K3W2Au9Se3S11 (P3m1, no. 156)
functional: ML-r²SCAN+rVV10
shear modulus G: 7.3 GPa

DyCo2Ge2 (I4/mmm)
functional: ML-r²SCAN
shear modulus G: 79 GPa

Y2Ni4SnGa3 (P-4m2, no. 115)
functional: ML-r²SCAN
shear modulus G: 34.6 GPa

Co7Cu4BTe16 (Fd-3m)
functional: ML-r²SCAN
shear modulus G: 34.2 GPa

Zn4Ni5Sb4 (R3m, no. 160)
functional: ML-r²SCAN
shear modulus G: 43.7 GPa

InTa6C3Se6 (P-31m, no. 162)
functional: ML-r²SCAN
shear modulus G: 28.7 GPa

CdGaSbSe (R3m)
functional: ML-r²SCAN+rVV10
shear modulus G: 24.8 GPa

YMgMnRh3 (P63/mmc, no. 194)
functional: ML-r²SCAN
shear modulus G: 53 GPa

CoRu4Rh3 (P-6m2)
functional: ML-r²SCAN
shear modulus G: 153 GPa

BaTiZn7Ag3Rh2 (P6/mmm)
functional: ML-r²SCAN
shear modulus G: 33.7 GPa

BaNi4Ge3 (P4/mmm, no. 123)
functional: ML-r²SCAN
shear modulus G: 30.1 GPa

KAu4Cu2 (I-4m2, no. 119)
functional: ML-r²SCAN
shear modulus G: 25.5 GPa